Calculated results with some random noise added

wurtzite aluminum nitride (space group P6_3mc), (Li_{Al}–Sc_{Al}) defect complex
functional: approximate DFT-HSE06
binding energy (positive if they attract) (Fermi level at the conduction band's bottom): 0.39 eV

monoclinic hafnia, (Y_{Hf}–Cu_{i}) defect complex
functional: approximate DFT-HSE06
binding energy (positive if they attract) (Y_Hf(-1) + Cu_i(+2) → Y_Hf–Cu_i(+1)): 1.12 eV

low quartz (silica), (N_{O}–Cu_{i}) defect complex
functional: approximate DFT-HSE06
remark: the host may rearrange around N_O–Cu_i(-2)
transition level above valence band (0/-2): 6.98 eV

4H-silicon carbide (space group P6_3mc), (N_{C}–F_{i}) defect complex
functional: approximate DFT-HSE06
transition level above valence band (+2/0): 0.94 eV

α-gallium nitride, (C_{Ga}–Mn_{Ga}) defect complex
functional: approximate DFT-HSE06
transition level above valence band (+3/+2): 0.47 eV

c-silicon, (N_{Si}–N_{Si}) defect complex
functional: approximate DFT-HSE06
binding energy (positive if they attract) (between neutral defects): 3.38 eV

alpha-aluminum oxide (space group R-3c), (La_{Al}–La_{Al}) defect complex
functional: approximate DFT-HSE06
transition level below conduction band (+1/0): 7.18 eV

cubic gallium arsenide, (In_{Ga}–N_{As}) defect complex
functional: approximate DFT-HSE06
binding energy (positive if they attract) (In_Ga(0) + N_As(0) → In_Ga–N_As(0)): 0.45 eV